Surrogate-model predictions for materials that may not exist (not simulated directly)

Calculations on TiAl(101) on CdF2(110) (fluorite structure) with ML-r2SCAN+rVV10 yield an interface spacing of 1.37 angstrom.

With ML-r2SCAN+rVV10, we obtain for nickel(111)/vanadium nitride (001) an interface spacing of 1.93 angstrom.

With ML-r2SCAN+rVV10, we obtain for nickel monoaluminide (110)/zinc metatitanate (0001) an interface spacing of 1.89 angstrom.

Calculations on Al(111) on Ta3N5(110) (pseudobrookite structure) with ML-r2SCAN+rVV10 yield an interface spacing of 1.83 angstrom.